Compound	Space group	System	Functional	Ionization potential [eV]
AgCd2InS4	I-42m	(001) surface	ML-r2SCAN	5.68
CsSi6O3NH4	P2_1/c, #14	(001) surface plane	ML-r2SCAN	3.88
C4H7AsO2S2	Fdd2, #43	(110) surface plane	ML-r2SCAN+rVV10	5.71
LaCu(SO4)2	P-3m1, #164	(0001) surface plane	ML-r2SCAN	4.54
GaVZrO5	C2/m, #12	(110) surface plane	ML-r2SCAN	4.77
C2Pd2O7	P2_1, #4	(001) surface plane	ML-r2SCAN+rVV10	7.07
ordered In0.25Ga0.75N	P-4m2, #115	(112) surface plane	ML-r2SCAN+rVV10	5.72
MgSnAs2	I-42d	(103) surface	ML-r2SCAN+rVV10	5.20
C12H14N2O	P2_1, #4	(111) surface plane	ML-r2SCAN+rVV10	5.34
Cd2AlAsS2	Pnn2, #34	(010) surface plane	ML-r2SCAN+rVV10	5.51
CuAl4GeSi3O15	P2_1/m, #11	(001) surface plane	ML-r2SCAN	7.61
K2CoPb2	Cmcm, #63	(112) surface plane	ML-r2SCAN	2.71
Cd2Sn3O8	P4_332, #212	(110) surface plane	ML-r2SCAN	6.75
Hg2ZnGeS4	P-1, #2	(010) surface plane	ML-r2SCAN	6.14
Mg18CuNiO20	P1	(100) surface	ML-r2SCAN+U	4.66
Tl4Cu6O5	P31c	(10-10) surface	ML-r2SCAN+U+rVV10	4.62